Estimates, from a fitted model

Columns: ML-estimated band gap [eV]; ML-estimated linear thermal expansion coefficient [10⁻⁶ K⁻¹]; ML-estimated Debye temperature [K]
Ge$_7$In$_3$Na$_3$S$_{20}$ 2.8, 12, 240
I$_6$NaRb$_2$Sb (space group Fm$\bar{3}$m, #225) 1.7, 36, 116
orthorhombic CaNbAsO₂ (space group Pnma, no. 62) 0.9, 12, 361
calcium barium boride Ca$_{0.6}$Ba$_{0.4}$B$_6$ 1.7, 5.5, 853
As$_4$Ba$_3$Fe$_2$S$_{16}$ (space group Pbcn, #60) 1.6, 16, 225
LiAu(ClO3)4 3.2, 36, 218
LaO$_8$P$_2$Y 8.0, 7.5, 502
Cl$_6$Li$_2$Te 3.0, 35, 209
S$_3$SbSi 1.9, 15, 226
potassium cadmium iodide K$_4$CdI$_6$ 4.1, 38, 117
BiOBr$_{0.09}$I$_{0.91}$ 1.7, 22, 147
As$_2$CuO$_6$ 2.7, 9, 504
ClCsS$_4$Sr$_2$Zr 3.0, 18, 234
aluminum indium sulfide AlInS$_3$ 2.8, 10, 265
copper hafnium fluoride CuHfF$_6$ 4.1, 16, 260
AgSn2P3O12 4.4, 4.4, 472
nickel thallium bromide Ni$_{0.99}$Tl$_{0.01}$Br$_2$ 2.9, 23, 165
Tl2TiGaTe4 0.69, 18, 137
barium lithium indium selenide Ba$_4$LiIn$_5$Se$_{12}$ 2.2, 13, 187
K$_2$PdBr$_{3.5}$Cl$_{0.5}$ (space group P4/mmm, #123) 1.7, 44, 153
Hf$_{0.07}$Zr$_{0.93}$SiO$_4$ 7.1, 3.4, 707
Sr$_{0.999}$Eu$_{0.001}$ClI (space group Pnma, #62) 5.8, 29, 183
CLa$_2$O$_7$Si 6.5, 12, 436
molybdenum niobium sulfide Mo$_{0.99}$Nb$_{0.01}$S$_2$ 1.8, 7.8, 308
sodium platinum sulfide Na$_2$Pt$_3$S$_4$ 1.5, 20, 180
magnesium zinc sulfide Mg$_{0.05}$Zn$_{0.95}$S 3.7, 7.0, 342
As$_2$GaNaSe$_6$ 1.9, 19, 182
thallium(I) orthophosphate (Tl$_3$PO$_4$) (space group P6$_3$, #173) 3.2, 25, 150
MgF$_{1.92}$H$_{0.08}$ 11.8, 11, 615
GeS$_{0.4}$Se$_{0.6}$ 1.3, 14, 236
H$_7$Mg$_2$NaRu 3.2, 24, 503
barium lanthanum indium selenide Ba$_2$LaInSe$_5$ 2.3, 13, 205